A machine-learned model estimated all of the following values to approximate the stated functional; they are not calculations or measurements. Some random noise has been added.

The surrogate r2SCAN data give the segregation energy (dopant energy at the best interface site minus that inside the semiconductor) for the LaGe/Si(001) heterointerface hosting a substitutional Al atom (remark: an idealized interface) as about -1.2 eV.
The surrogate r2SCAN functional places the segregation energy (negative when the best interface site is more stable than a site inside the semiconductor) for a substitutional Te atom at the junction of Ir2Si and Si(111) (remark: an idealized interface) at about -1.80 eV.
As for Be at a site normally held by Si in the interfacial region of Ga/Si(111) (remark: an idealized interface), the interface segregation energy with surrogate r2SCAN comes out at -0.63 eV.
Method: surrogate r2SCAN; property: interface segregation energy (lowest-energy interface site minus semiconductor bulk site); structure: an extra C atom between lattice sites at the buried interface of Pb-covered Si(001) (remark: an idealized interface); value: about -1.6 eV.
In surrogate r2SCAN, the segregation energy (final minus initial energy as the dopant leaves the semiconductor interior for the best interface site) associated with interstitial H at the plane of contact between amorphous Al0.6Ti0.4O1.7 and Si(001) (remark: an idealized interface; a learned potential made the glass) is -0.9 eV.
In the surrogate r2SCAN description of interstitial Ta placed at the Mo3Si-on-Si(111) interface (remark: an idealized interface), the segregation energy per atom (most stable interface position minus a position inside the semiconductor) is -2.81 eV.
With the surrogate r2SCAN functional, the best-site segregation energy for interstitial Ag at the plane of contact between amorphous Ga2O3 and Si(001) (remark: an idealized interface; a learned potential made the glass) works out to -2.3 eV.
When Zr (hcp) on Si(111) with the Sn-on-Si substitution at the interface (remark: an idealized interface) is treated with surrogate r2SCAN, the best-site segregation energy is -0.76 eV.
If you need the interface segregation energy for an extra Al atom between lattice sites at the Si(001) face beneath a layer of Pt2Ge (Fe2P type) (remark: an idealized interface), surrogate r2SCAN gives about -3.93 eV.
As for substitutional Sb on the Si site at the Si(111) face beneath a layer of Os (remark: an idealized interface), the dopant segregation energy (positive if the dopant prefers the semiconductor interior to every interface site) with surrogate r2SCAN comes out at about -0.72 eV.
For an interface between VNi2 (relaxed from COD 1523674) and Ge(001) containing F at an interstitial site (remark: an idealized interface), surrogate r2SCAN gives the dopant segregation energy as about -1.1 eV.
What does surrogate r2SCAN give for the energy of segregation (dopant at the optimal interface site minus dopant in the semiconductor) of interstitial C at the buried interface of Tl (hcp)-covered Si(001) (remark: an idealized interface)? -2.28 eV.
Surrogate r2SCAN dopant segregation energy (best interface site relative to the semiconductor interior, negative if the interface is preferred) for an interface between Nb3Ge and Ge(111) containing an interstitial Hf atom (remark: an idealized interface): -2.87 eV.
According to surrogate r2SCAN, the interface segregation energy (referenced to the dopant inside the semiconductor, negative if the best interface site attracts it) for interstitial Co at the boundary between Si(001) and a film of Na (remark: an idealized interface) equals about -1.8 eV.
For Be on the Ge sublattice at the Ge(001) face beneath a layer of amorphous Al0.8Y0.2O1.5 (remark: an idealized interface; a learned potential made the glass), the bulk-to-interface transfer energy (dopant energy at the best interface site minus that in the semiconductor) at the surrogate r2SCAN level of theory is -2.9 eV.
Using surrogate r2SCAN, we find that the segregation energy (negative when the best interface site is more stable than a site inside the semiconductor) for an interface between amorphous Al2O3 and Si(001) containing substitutional P (remark: an idealized interface; a learned potential made the glass) is -0.63 eV.
We report the surrogate r2SCAN segregation energy (final minus initial energy as the dopant leaves the semiconductor interior for the best interface site) for Ta at an interstitial site at the interface that Ge(110) forms with ZrSi (remark: an idealized interface) as about -3.6 eV.
